Estimates, from a fitted model

The ML-estimated thermal conductivity shown by Cd₄As₁.₂P₀.₈Br₃ is 0.375 W/(m K).
SmZrSb is associated with an ML-estimated heat conductivity of 12.1 W/(m K).